Approximate values from a learned model (not calculations).

Q: What does ML-r2SCAN+rVV10 give for Sr4GaBi2 (R-3m)?
A: The Fermi-level DOS including spin-orbit effects is 0.42 per eV per atom.